Rough figures, taken from calculations and perturbed at random.

If you need the ΔE_seg per defect for the Σ9(221) cobalt grain boundary containing an interstitial phosphorus impurity at position 1, approximate r2SCAN (Ansatz, mesh ang: 32) gives -0.46 eV.
Approximate DFT (r2SCAN) | a (11-21) grain boundary in Ru with C in hole 1 | ΔE_seg per defect | -0.2 eV
Turning to a (11-22) grain boundary in Ru with C in hole 2 and C in hole 3, the approximate r2SCAN (VASP, on a learned potential's structure, cutoff ev: 450, mesh ang: 32, semicore: True) ΔE_seg per defect amounts to about -0.76 eV.
Method: approximate r2SCAN (Ansatz, on a learned potential's structure, grain ang: 15, mesh ang: 32, relaxed ang: 10); property: ΔE_seg per defect; structure: a Σ3(111) grain boundary in Mo with O for its roomy atom, in a 2-fold cell; value: about 0.0 eV.
The short answer is that the approximate HSE06 (VASP, on a learned potential's structure, coarse mesh) ΔE_seg per defect for a 3-fold supercell of the Σ11(113) copper boundary with S on the compressed lattice site and C at both the expanded lattice site and interstitial position 1 is -1.19 eV.
Density functional theory with approximate r2SCAN (Ansatz, relaxing) puts the ΔE_seg per defect for a Σ27(115) Cu GB with Si_i in cavity 1 at about 0.08 eV.
What does approximate r2SCAN (Ansatz, on a learned potential's structure, grain ang: 14, mesh ang: 32, relaxed ang: 10) give for the ΔE_seg per defect of a Σ13(320) grain boundary in W with its roomy atom taken out and its tight atom taken out? -2.19 eV.
The approximate r2SCAN (Ansatz, relaxing) prediction for the ΔE_seg per defect of a Σ17(410) grain boundary in Cu with C at both interstitial site 2 and the loose substitutional site, and S at the tight substitutional site is about -1.29 eV.
Our approximate r2SCAN (VASP, on a learned potential's structure, coarse mesh) estimate of the ΔE_seg per defect for a Σ13(134) grain boundary in Rh with F in hole 2 is -2.2 eV.
